{"compound": "a-Al₁₉.₅Si₁₀.₉Y₄.₇B₃.₉O₅₄.₉N₆.₁", "method": "ML-r²SCAN+rVV10", "remark": "a learned potential made the glass", "tensile modulus [GPa]": 115}
{"compound": "a-Al₃₂.₆Te₆.₂O₆₁.₂", "method": "ML-r²SCAN+rVV10", "remark": "a learned potential made the glass", "tensile modulus [GPa]": 133}
{"compound": "a-Al₂₂.₇W₆.₇La₃.₂Hf₂.₈O₆₄.₆", "method": "ML-r²SCAN+rVV10", "remark": "a learned potential made the glass", "tensile modulus [GPa]": 105}
{"compound": "iron-silicon-boron metallic glass (89 at.% Fe, 4 at.% Si and 7 at.% B)", "method": "ML-r2SCAN", "remark": "a learned potential made the glass; the modulus is about 15% above a fully relaxed glass's", "tensile modulus [GPa]": 152}
{"compound": "a-SiC₀.₂₉₆N₀.₁₁₃ (2.503 g/cc)", "method": "ML-r²SCAN+rVV10", "remark": "a learned potential made the glass", "tensile modulus [GPa]": 160}
{"compound": "a-Al₂₂.₉La₁₀.₄Hf₉.₉O₃₀.₇N₂₆.₁", "method": "ML-r²SCAN+rVV10", "remark": "a learned potential made the glass", "tensile modulus [GPa]": 130}
{"compound": "a-B₀.₂₂₉C₀.₂N₀.₅₇₁:H (30 at.% H, 2.696 g/cc)", "method": "ML-r²SCAN+rVV10", "remark": "a learned potential made the glass", "tensile modulus [GPa]": 343}
{"compound": "amorphous germanium-tellurium-selenium-sulfur (47 at.% Ge, 14 at.% Te, 21 at.% Se and 18 at.% S)", "method": "ML-r²SCAN+rVV10", "remark": "a learned potential made the glass", "tensile modulus [GPa]": 28.9}
{"compound": "cobalt-iron-phosphorus metallic glass (60 at.% Co, 28 at.% Fe and 12 at.% P)", "method": "ML-r2SCAN", "remark": "a learned potential made the glass; the modulus is about 15% above a fully relaxed glass's", "tensile modulus [GPa]": 157}
{"compound": "a-Si₂₁.₃Zr₁₆.₂Y₂O₂₆.₁N₃₄.₅", "method": "ML-r²SCAN+rVV10", "remark": "a learned potential made the glass", "tensile modulus [GPa]": 149}
{"compound": "amorphous Ta69Si14Al13Ti4 oxide", "method": "ML-r²SCAN+rVV10", "remark": "a learned potential made the glass", "tensile modulus [GPa]": 87}
{"compound": "amorphous arsenic-tellurium-sulfur (11 at.% As, 16 at.% Te and 73 at.% S)", "method": "ML-r²SCAN+rVV10", "remark": "a learned potential made the glass", "tensile modulus [GPa]": 12.7}
{"compound": "a-Al0.5Hf0.4Si0.1OxNy (N/(N+O) = 0.5)", "method": "ML-r²SCAN+rVV10", "remark": "a learned potential made the glass", "tensile modulus [GPa]": 172}
{"compound": "a-SiN₀.₁₃₆ (2.543 g/cc)", "method": "ML-r²SCAN+rVV10", "remark": "a learned potential made the glass", "tensile modulus [GPa]": 134}
{"compound": "amorphous Pb83Zr12Al5", "method": "ML-r2SCAN", "remark": "a learned potential made the glass; the modulus is about 15% above a fully relaxed glass's", "tensile modulus [GPa]": 33.4}
{"compound": "a-Si₂₃.₁Mg₁₂.₁Al₂.₆O₆₂.₂", "method": "ML-r²SCAN+rVV10", "remark": "a learned potential made the glass", "tensile modulus [GPa]": 85}
{"compound": "a-W₁₃.₂B₁₂.₅Al₆.₄O₆₇.₉", "method": "ML-r²SCAN+rVV10", "remark": "a learned potential made the glass", "tensile modulus [GPa]": 39.2}
{"compound": "a-Si₂₂.₁Al₈.₁Mg₆.₆O₆₃.₁", "method": "ML-r²SCAN+rVV10", "remark": "a learned potential made the glass", "tensile modulus [GPa]": 84}
{"compound": "amorphous Al60B40", "method": "ML-r2SCAN", "remark": "a learned potential made the glass; the modulus is about 15% above a fully relaxed glass's", "tensile modulus [GPa]": 131}
{"compound": "a-Zr₁₅.₈Y₁₁.₅Ti₄.₇Al₃.₉O₆₄.₁", "method": "ML-r²SCAN+rVV10", "remark": "a learned potential made the glass", "tensile modulus [GPa]": 130}
{"compound": "amorphous Ga6In4Se90", "method": "ML-r²SCAN+rVV10", "remark": "a learned potential made the glass", "tensile modulus [GPa]": 14.9}
{"compound": "a-Al₂₇.₇Si₁₃.₇O₃₈.₁N₂₀.₅", "method": "ML-r²SCAN+rVV10", "remark": "a learned potential made the glass", "tensile modulus [GPa]": 173}
{"compound": "iron-yttrium-carbon metallic glass (42 at.% Fe, 19 at.% Y and 39 at.% C)", "method": "ML-r2SCAN", "remark": "a learned potential made the glass; the modulus is about 15% above a fully relaxed glass's", "tensile modulus [GPa]": 123}
{"compound": "a-B₂₁.₂Al₁₈.₈O₆₀", "method": "ML-r²SCAN+rVV10", "remark": "a learned potential made the glass", "tensile modulus [GPa]": 81}
{"compound": "a-Zr₃₆Al₁.₅Si₁.₂O₃₀.₇N₃₀.₇", "method": "ML-r²SCAN+rVV10", "remark": "a learned potential made the glass", "tensile modulus [GPa]": 152}
{"compound": "amorphous Ga38Zn32Sn15Al15 oxide", "method": "ML-r²SCAN+rVV10", "remark": "a learned potential made the glass", "tensile modulus [GPa]": 114}
{"compound": "amorphous Si55Al45 oxynitride with 19% N", "method": "ML-r²SCAN+rVV10", "remark": "a learned potential made the glass", "tensile modulus [GPa]": 127}
{"compound": "tungsten-tantalum-silicon-boron metallic glass (53 at.% W, 10 at.% Ta, 9 at.% Si and 28 at.% B)", "method": "ML-r2SCAN", "remark": "a learned potential made the glass; the modulus is about 15% above a fully relaxed glass's", "tensile modulus [GPa]": 273}
{"compound": "a-Si₂₅.₈Zr₇.₁Ti₂.₅O₅₃.₁N₁₁.₇", "method": "ML-r²SCAN+rVV10", "remark": "a learned potential made the glass", "tensile modulus [GPa]": 96}
{"compound": "amorphous arsenic-phosphorus-selenium (6 at.% As, 12 at.% P and 82 at.% Se)", "method": "ML-r²SCAN+rVV10", "remark": "a learned potential made the glass", "tensile modulus [GPa]": 13.1}
{"compound": "a-Hf₂₀.₂Zr₈.₂Nb₄.₂O₆₇.₄", "method": "ML-r²SCAN+rVV10", "remark": "a learned potential made the glass", "tensile modulus [GPa]": 138}
{"compound": "a-Sn₁₆.₈Hf₇.₂In₅.₈Si₄.₅O₆₅.₇", "method": "ML-r²SCAN+rVV10", "remark": "a learned potential made the glass", "tensile modulus [GPa]": 119}